Machine-learning estimates, not calculations

{"compound": "fluorite CeO2", "system": "substitutional Ge on the Ce site adjacent to a single Mg atom replacing Ce", "method": "ML-HSE06", "remark": "shallow levels aren't counted", "E_C − ε(-2/-4) [eV]": 0.24}
{"compound": "wurtzite AlN", "space_group": "P63mc", "system": "Y-on-Al substitution with substitutional Si on the N site as its nearest neighbour", "method": "ML-HSE06", "remark": "shallow levels aren't counted", "transition level below conduction band (0/-1) [eV]": 2.77}
{"compound": "wurtzite GaN", "system": "In on Ga's site next to Ti on Ga's site", "method": "estimated HSE06", "remark": "shallow levels aren't counted", "depth of the +1/0 level below the CBM [eV]": 0.32}
{"compound": "zinc-blende InP", "space_group": "F-43m", "system": "complex of substitutional O on the P sublattice and a C atom at an interstitial site", "method": "surrogate HSE06", "remark": "shallow levels aren't counted", "charge transition level (+2/+1) below the conduction band minimum [eV]": 1.27}
{"compound": "alpha-quartz SiO2", "space_group": "P3221", "system": "Lu substituting for Si immediately neighbouring the P-on-O substitution", "method": "ML-HSE06", "remark": "shallow levels aren't counted", "-1/-2 thermodynamic level below the CBM [eV]": 2.18}
{"compound": "zinc-blende CdTe", "space_group": "F-43m", "system": "I on Te's site next to interstitial N", "method": "ML-HSE06", "remark": "shallow levels aren't counted", "CBM-referenced depth of ε(+2/+1) [eV]": 1.44}
{"compound": "InGaZnO4", "space_group": "P2/m", "system": "one O atom in an interstitial position next to the Si_Ga substitutional defect, an ordered alloy", "method": "ML-predicted HSE06", "remark": "shallow levels aren't counted", "charge transition level (+2/+1) below the conduction band minimum [eV]": 2.9}
{"compound": "diamond-cubic Ge", "space_group": "Fd-3m", "system": "C on Ge's site next to Cu on Ge's site", "method": "ML-HSE06", "remark": "shallow levels aren't counted", "transition level below conduction band (-1/-3) [eV]": 0.18}
{"compound": "beta-SiC", "system": "single S atom replacing Si immediately neighbouring As on the C sublattice", "method": "estimated HSE06", "remark": "shallow levels aren't counted", "charge transition level (+2/+1) below the conduction band minimum [eV]": 1.21}
{"compound": "h-BN", "system": "P_B-Ta_B pair", "method": "surrogate HSE06", "remark": "shallow levels aren't counted", "depth of the +1/0 level below the CBM [eV]": 2.4}
{"compound": "zinc-blende GaAs", "system": "extra Mn atom between lattice sites directly beside S on the As sublattice", "method": "ML-HSE06", "remark": "shallow levels aren't counted", "transition level below conduction band (+1/0) [eV]": 0.17}
{"compound": "monoclinic ZrO2", "system": "aluminum substituting for zirconium next to an extra, interstitial oxygen atom", "method": "estimated HSE06", "remark": "shallow levels aren't counted", "+1/0 thermodynamic level below the CBM [eV]": 3.76}